Estimates for ideal, clean interfaces

Im-3m Ta(111) on Pm-3m LaCd(110) by surrogate r2SCAN+rVV10 -> work of separation 2.77 J/m²
Pnma PrScO3(001) on Fm-3m CaO(100) by surrogate r2SCAN+rVV10 -> work of separation 0.84 J/m²
Pt<sub>2</sub>Ge<sub>3</sub>(100)/In(101) stack by surrogate r2SCAN+rVV10 -> work of separation 2.22 J/m²
TmIn<sub>3</sub>(111)/Nb<sub>5</sub>B<sub>6</sub>(010) stack by surrogate r2SCAN+rVV10 -> work of separation 3.23 J/m²